Surrogate-model predictions

Q: What does ML-r2SCAN give for migration of interstitial Te in Ga2O3 [C2/m] (β-phase, charge +4)?
A: The energy barrier for diffusion (excluding formation) is 1.42 eV.